Estimates, from a fitted model

Bear in mind that chalcopyrite MgSnSb2 has an ML-estimated lattice thermal conductivity of 10 W/(m K).
Bear in mind that Sn1 Tb1 Te3 has an ML-estimated lattice thermal conductivity of 1.9 W/(m K).
Bear in mind that PbS0.37Se0.63 (space group Fm-3m) has an ML-estimated lattice thermal conductivity of 2.5 W/(m K).